formula & symmetry & theory & static permittivity \\
\hline
MgCd$_7$Ni$_{24}$S$_{32}$ & No. 146 & ML-r²SCAN & 14 \\
Sr2Al2NaS5 & C2/m & ML-r²SCAN and HSE06 & 10 \\
Sc$_2$MnO$_5$ & No. 15 & ML-r²SCAN+U and HSE06 & 20 \\
Cs$_{10}$Bi$_4$Se$_9$S$_2$ & No. 26 & ML-r²SCAN & 10 \\
RbAuI$_3$ & No. 4 & ML-r²SCAN and r²SCAN+rVV10 & 12 \\
LaMg$_2$ScFe$_2$O$_8$ & No. 9 & ML-r²SCAN & 23 \\
Zr$_2$SiO$_6$ & No. 136 & ML-r²SCAN & 29 \\
KYTeCl$_6$ & No. 1 & ML-r²SCAN and r²SCAN+rVV10 & 7 \\
AgW2F12 & P-1 & ML-r²SCAN+rVV10 and HSE06 & 5.3 \\
NaCa4B3N6 & R-3m & ML-r²SCAN & 12 \\
KLiCeO$_3$ & No. 40 & ML-r²SCAN & 15 \\
CsV$_2$AsO$_8$ & No. 147 & ML-r²SCAN and HSE06 & 8 \\
LaWO4Cl & P-1 & ML-r²SCAN & 10 \\
K3Al3Se2S4 & C2/m & ML-r²SCAN & 8 \\
V$_2$AlO$_6$ & No. 136 & ML-PBEsol+U & 75 \\
Na$_3$YAlInO$_6$ & No. 185 & ML-r²SCAN+U, with HSE06's ε∞ & 9 \\